Surrogate-model predictions

crystal & functional & remark & result \\
\hline
trigonal BaMg$_{2}$Sb$_{2}$(10-11) covered by hexagonal NbAu$_{2}$(10-10) & surrogate r²SCAN+rVV10 & this method failed a lab check: work of separation & interface separation energy 1.9 J/m2 \\
Mo(110)/Ti-terminated Ti$_{3}$SiC$_{2}$(0001) & surrogate r²SCAN+rVV10 & this method has passed no lab check, and failed one on pairs that react & work of interfacial separation per unit area 4.9 J/m2 \\
cubic PdCu$_{3}$(111) covered by cubic TiIr$_{3}$(100) & surrogate r²SCAN+rVV10 & - & interface separation energy 4.2 J/m2 \\
cubic Ba$_{2}$MgWO$_{6}$(111) covered by hcp Os(10-11) & surrogate r²SCAN+rVV10 & this method failed a lab check: work of separation & interface separation energy 1.6 J/m2 \\
hexagonal Mo$_{2}$GaC(10-12) covered by hexagonal NbN(10-10) & surrogate r²SCAN+rVV10 & - & interface separation energy 2.7 J/m2 \\
bcc Li(100) covered by tetragonal CuAu(101) & surrogate r²SCAN+rVV10 & - & interface separation energy 2.2 J/m2 \\
cubic TiCoSb(100) covered by cubic BaSnO$_{3}$(100) & surrogate r²SCAN+rVV10 & - & interface separation energy 2.2 J/m2 \\
rhombohedral GeTe(11-20) covered by CrB-type TaB(111) & surrogate r²SCAN+rVV10 & this method failed a lab check: work of separation & interface separation energy 2.1 J/m2 \\
orthorhombic BaPdS$_{2}$(010) covered by orthorhombic GdAlO$_{3}$(001) & surrogate r²SCAN+rVV10 & - & interface separation energy 0.7 J/m2 \\
cubic LaAlO$_{3}$(110) covered by cubic Fe$_{4}$N(110) & surrogate r²SCAN+rVV10 & this method failed a lab check: work of separation & interface separation energy 2.2 J/m2 \\
P-3m1 CaMg2Bi2(0001) on F-43m InSb(111)B & surrogate r²SCAN+rVV10 & - & interface separation energy 1 J/m2 \\
B2 YAg(100) covered by orthorhombic NiGe(001) & surrogate r²SCAN+rVV10 & - & interface separation energy 3.2 J/m2 \\
orthorhombic Ge$_{2}$ON$_{2}$(110) covered by tetragonal WO$_{3}$(001) & surrogate r²SCAN+rVV10 & - & interface separation energy 0.8 J/m2 \\
cubic BP(110) covered by cubic SnTe(100) & surrogate r²SCAN+rVV10 & - & interface separation energy 0.8 J/m2 \\
Pnma La2TiO5(100) on Cmcm DyCl3(001) & surrogate r²SCAN+rVV10 & - & interface separation energy 0.8 J/m2 \\
I4/mcm Mo2B(001) on Pm-3m TbZn(100) & surrogate r²SCAN+rVV10 & - & interface separation energy 3.9 J/m2 \\
hexagonal Nb$_{5}$N$_{6}$(10-12) covered by hexagonal ScB$_{2}$(11-20) & surrogate r²SCAN+rVV10 & - & interface separation energy 3.3 J/m2 \\
Ni(111)/Ta$_{2}$O$_{5}$(110) & surrogate r²SCAN+rVV10 & this method failed a lab check: a work of adhesion's change between two substrates & work of interfacial separation per unit area 1.3 J/m2 \\
Fm-3m Al(100) on Fm-3m CdF2(111) & surrogate r²SCAN+rVV10 & this method failed a lab check: work of separation & interface separation energy 0.9 J/m2 \\
CsCl-type ThTe(111) covered by cubic Cu$_{3}$Au(111) & surrogate r²SCAN+rVV10 & - & interface separation energy 2.6 J/m2 \\
tetragonal AgAlS$_{2}$(110) covered by ε-GaSe(0001) & surrogate r²SCAN+rVV10 & - & interface separation energy 0.2 J/m2 \\
orthorhombic CoB(001) covered by orthorhombic Fe$_{3}$C(010) & surrogate r²SCAN+rVV10 & - & interface separation energy 4.8 J/m2 \\
I4/mcm Fe2B(001) on P63mc CuI(11-20) & surrogate r²SCAN+rVV10 & this method failed a lab check: work of separation & interface separation energy 1.3 J/m2 \\
A-type Nd$_{2}$O$_{3}$(01-11) covered by orthorhombic BaZnOS(011) & surrogate r²SCAN+rVV10 & - & interface separation energy 1 J/m2 \\